Fm-3m TiN(100) on P3121 BeF2(10-11)
functional: ML-r2SCAN+rVV10 with HSE06 band edges
remark: this method failed a lab check
n-type barrier height: 2.65 eV

P42/mnm RuO2(101) on Pm-3m CsAu(110)
functional: ML-r2SCAN+rVV10 with HSE06 band edges
remark: this method failed a lab check
n-type barrier height: 0.35 eV

Cmcm SrSn(001) on P42/nmc ZrO2(001), fit 2
functional: ML-r2SCAN+rVV10 with HSE06 band edges
remark: this method failed a lab check
n-type barrier height: 0.85 eV

R-3m As(0001) on R-3m Sr2NI(0001)
functional: ML-r2SCAN+rVV10 with HSE06 band edges
remark: this method failed a lab check
n-type barrier height: 1.05 eV

cubic ZrIr3(110)/cubic NaBr(100)
functional: ML-r2SCAN+rVV10 with HSE06 band edges
remark: this method failed a lab check
n-type barrier height: 1.68 eV

Fm-3m Pd(110) on P-3m1 CaCd2Sb2(0001)
functional: ML-r2SCAN+rVV10 with HSE06 band edges
remark: this method failed a lab check
n-type barrier height: 0.47 eV

tetragonal CuAu(101)/hexagonal LiO(11-20)
functional: ML-r2SCAN+rVV10 with HSE06 band edges
remark: this method failed a lab check
n-type barrier height: 1.85 eV

hexagonal PtSb(10-10)/BiAs(110) (F-43m)
functional: ML-r2SCAN+rVV10 with HSE06 band edges
remark: this method failed a lab check
n-type barrier height: 0.00 eV

Pm-3n V3Si(110) on Fddd RuAl2(001)
functional: ML-r2SCAN+rVV10 with HSE06 band edges
remark: this method failed a lab check
n-type barrier height: 0.74 eV

cubic LaPb3(100)/trigonal Mg3Sb2(0001)
functional: ML-r2SCAN+rVV10 with HSE06 band edges
remark: this method failed a lab check
n-type barrier height: 0.04 eV

P-6m2 MoC(11-20) on F-43m InAs(110)
functional: ML-r2SCAN+rVV10 with HSE06 band edges
remark: this method failed a lab check
n-type barrier height: -0.41 eV

cubic HfRu(110)/tetragonal ZrO2(101)
functional: ML-r2SCAN+rVV10 with HSE06 band edges
remark: this method failed a lab check
n-type barrier height: 1.40 eV